About these data: all values are estimated by a machine-learned model of the named method and are neither calculated nor measured. Some random noise has been added.

Surrogate r²SCAN predicts the dopant segregation energy (positive if the dopant prefers the semiconductor interior to every interface site) for a single C interstitial at the interface that SiGe(110) forms with YPb2 (remark: an idealized interface) to be -2.50 eV.
Surrogate r²SCAN predicts the best-site segregation energy (interface minus semiconductor interior) for the Bi_Ge substitutional defect located at the Ge(111)/LaPt5 (relaxed from COD 1523073) boundary (remark: an idealized interface) to be -1.03 eV.
Surrogate r²SCAN | an extra Nb atom between lattice sites at the plane of contact between LaRh3 (relaxed from COD 1539391) and Si(111) (remark: an idealized interface) | dopant segregation energy (positive if the dopant prefers the semiconductor interior to every interface site) | -2.04 eV
With the surrogate r²SCAN functional, the interfacial dopant segregation energy for one Al atom in an interstitial position at the plane of contact between WGe2 and Si(111) (remark: an idealized interface) works out to -2.4 eV.
